Properties predicted by machine learning for possibly hypothetical materials

* MnTiGeO5 in P-1: ML-r²SCAN+U vibrational Helmholtz free energy at 100 K 69.0 meV/atom
* SrNi3 in R-3m: ML-r2SCAN meta-GGA vibrational Helmholtz free energy at 100 K 26.9 meV/atom
* YCuTe2 in P-3m1: ML-r2SCAN meta-GGA vibrational Helmholtz free energy at 100 K 12.9 meV/atom
* LaGaSe2 in I4/mcm: ML-r²SCAN+rVV10 vibrational Helmholtz free energy at 100 K 16.3 meV/atom
* Al3Co4Bi3Pd2 in Imm2: ML-r2SCAN meta-GGA vibrational Helmholtz free energy at 100 K 25.2 meV/atom
* La2SnVO6 in P21/c: ML-r²SCAN+U vibrational Helmholtz free energy at 100 K 54.3 meV/atom
* SrCoAsO6 in P312: ML-r²SCAN+U vibrational Helmholtz free energy at 100 K 73.3 meV/atom
* CaZrZn3Sn3O12 in Cc: ML-r2SCAN meta-GGA vibrational Helmholtz free energy at 100 K 61.6 meV/atom
* MgRh3Si7 in Ibam: ML-r2SCAN meta-GGA vibrational Helmholtz free energy at 100 K 45.2 meV/atom
* RbSmZnTe3 in Cmcm: ML-r²SCAN+rVV10 vibrational Helmholtz free energy at 100 K 8.0 meV/atom
* Na4Hf5S3O9 in F-43m: ML-r2SCAN meta-GGA vibrational Helmholtz free energy at 100 K 51.9 meV/atom
* Na10Zn4O9 in P42/nmc: ML-r2SCAN meta-GGA vibrational Helmholtz free energy at 100 K 47.2 meV/atom
* Ca3Ga2P4 in C2/c: ML-r2SCAN meta-GGA vibrational Helmholtz free energy at 100 K 34.7 meV/atom
* Mn5Al5Ag10Se8S12 in R3m: ML-r²SCAN+rVV10 vibrational Helmholtz free energy at 100 K 27.0 meV/atom
* Tm2GeO5 in P21/c: ML-r2SCAN meta-GGA vibrational Helmholtz free energy at 100 K 64.2 meV/atom
* NaCa6Cu2Ge3AsSe16 in P21: ML-r²SCAN+rVV10 vibrational Helmholtz free energy at 100 K 21.0 meV/atom
* Ca2CuF6 in Cmce: ML-r2SCAN meta-GGA vibrational Helmholtz free energy at 100 K 47.4 meV/atom
* ZnCuMg30O32 in P4/mmm: ML-r2SCAN meta-GGA vibrational Helmholtz free energy at 100 K 73.0 meV/atom
* Na3GaB4O9 in P21/m: ML-r2SCAN meta-GGA vibrational Helmholtz free energy at 100 K 100.8 meV/atom
* Ge4Bi6Se12O in P21: ML-r²SCAN+rVV10 vibrational Helmholtz free energy at 100 K 14.8 meV/atom
* ScTa4Bi8 in I222: ML-r2SCAN meta-GGA vibrational Helmholtz free energy at 100 K 10.9 meV/atom
* Ra5Bi2O2 in P4/mmm: ML-r²SCAN+rVV10 vibrational Helmholtz free energy at 100 K 6.0 meV/atom
* MoRu7 in P-6m2: ML-r2SCAN meta-GGA vibrational Helmholtz free energy at 100 K 34.2 meV/atom
* Mn4Tl2Cr6Ir2S19 in R-3: ML-r2SCAN meta-GGA vibrational Helmholtz free energy at 100 K 37.9 meV/atom